ML-hybrid DFT (HSE06) predicts that La15WO16Se4S8 [Pmm2, orthorhombic] has a predicted energy band gap of 1.69 eV. ML-DD-RSH-CAM with spin-orbit coupling gives Bi3GaTe6 [P21/c, monoclinic] a predicted energy band gap of 0.53 eV. ML-hybrid DFT (HSE06) gives MgGeBi2 [P-1] a predicted energy band gap of 0.00 eV. ML-HSE06+D3 predicts that PrTeI [Pmmn] (remark: 4f levels left out) has a predicted energy band gap of 2.13 eV. ML-DD-r²SCANH with spin-orbit coupling predicts that Si2CrO5 [C2/m, monoclinic] has a predicted energy band gap of 5.86 eV. ML-hybrid DFT (HSE06) gives Ni3Zn [Pm-3m] a predicted energy band gap of 0.00 eV. ML-hybrid DFT (HSE06) gives AgBS2 [C2, monoclinic] a predicted energy band gap of 2.60 eV. ML-hybrid DFT (HSE06) gives BaW2O7 [P-3m1, trigonal] a predicted energy band gap of 3.87 eV. ML-hybrid DFT (HSE06) predicts that TiCu2BPt2O10 [P-1] has a predicted energy band gap of 0.38 eV. ML-hybrid DFT (HSE06) gives TmCu4Al8 [I4/mmm, tetragonal] (remark: 4f levels left out) a predicted energy band gap of 0.00 eV. ML-hybrid DFT (HSE06) predicts that Ba3TaP3O [Pnma] has a predicted energy band gap of 1.84 eV. ML-hybrid DFT (HSE06) predicts that BaNiCa2Ge2 [P4mm, tetragonal] has a predicted energy band gap of 0.00 eV. ML-hybrid DFT (HSE06) gives Ra3Si4P6 [P21/m] a predicted energy band gap of 1.16 eV. ML-hybrid DFT (HSE06) predicts that As2TeS2 [P21/c, monoclinic] has a predicted energy band gap of 1.68 eV. ML-hybrid DFT (HSE06) predicts that AgZnMgAlTe4 [Pc, monoclinic] has a predicted energy band gap of 2.47 eV. ML-GW (G0W0 from r²SCAN) predicts that Ca2Zr7O16 [R-3, rhombohedral] has a predicted energy band gap of 6.13 eV.